Calculated results with some random noise added

Q: What does approximate HSE06 give for $\mathrm{Zr_{Sc}}$ in cubic Sc$_{2}$O$_{3}$ (space group No. 206)?
A: The transition level (+/-) below E$_{c}$ is 0.82 eV.

Q: What does approximate HSE06 give for $\mathrm{H_{i}}$-$\mathrm{Mg_{Hf}}$ in ferroelectric orthorhombic HfO$_{2}$?
A: The transition level (-/3-) below E$_{c}$ is 1.53 eV.

Q: What does approximate HSE06 give for $\mathrm{C_{As}}$-$\mathrm{Be_{Al}}$ in zinc-blende AlAs?
A: The double acceptor level (-/2-) below E$_{c}$ is 1.7 eV.

Q: What does approximate HSE06 give for $\mathrm{Si_{Al}}$-$\mathrm{N_{O}}$ in alpha-Al$_{2}$O$_{3}$ (space group No. 167)?
A: The double donor level (2+/+) below E$_{c}$ is 7.14 eV.

Task: estimate the approximate HSE06 result for $\mathrm{N_{O}}$-$\mathrm{F_{O}}$ in hexagonal GeO$_{2}$ (remark: F_O–N_O(0) has rearranged away from the named sites; at or just beyond a band edge in HSE06).
Answer: transition level (0/2-) below E$_{c}$ -0.46 eV

Q: What does approximate HSE06 give for $\mathrm{Sc_{Ga}}$-$\mathrm{Mn_{Ga}}$ in wurtzite GaN?
A: The double donor level (2+/+) below E$_{c}$ is 2.68 eV.

Q: What does approximate HSE06 give for $\mathrm{Ti_{Hf}}$-$\mathrm{La_{Hf}}$ in monoclinic HfZrO$_{4}$ (hafnium zirconium oxide) (space group No. 7) (alloy with ordered site occupancy) (remark: the host may rearrange around La_Hf–Ti_Hf(+1))?
A: The donor level (+/0) below E$_{c}$ is 4.61 eV.

Task: estimate the approximate HSE06 result for $\mathrm{V_{O}}$-$\mathrm{N_{O}}$ in hexagonal La$_{2}$O$_{3}$ (remark: a level of N_O–v_O may be missing).
Answer: triple acceptor level (2-/3-) below E$_{c}$ 0.29 eV

Q: What does approximate HSE06 give for $\mathrm{In_{Ge}}$-$\mathrm{Al_{Ge}}$ in diamond-cubic Ge?
A: The acceptor level (0/-) below E$_{c}$ is 0.77 eV.

Q: What does approximate HSE06 give for $\mathrm{V_{O}}$-$\mathrm{Y_{Hf}}$ in zircon-type HfSiO$_{4}$?
A: The double acceptor level (-/2-) below E$_{c}$ is 0.12 eV.

Task: estimate the approximate HSE06 result for $\mathrm{V_{Si}}$-$\mathrm{Ge_{Si}}$ in Si-I.
Answer: donor level (+/0) below E$_{c}$ 0.58 eV

Task: estimate the approximate HSE06 result for $\mathrm{F_{i}}$-$\mathrm{F_{i}}$ in baddeleyite (ZrO$_{2}$) (remark: the host may rearrange around F_i–F_i(0)).
Answer: transition level (0/2-) below E$_{c}$ 3.61 eV

Q: What does approximate HSE06 give for As on Si's site next to Ga on Si's site in alpha-quartz SiO2 (space group P3221)?
A: The donor level (+/0) below E$_{c}$ is 7.75 eV.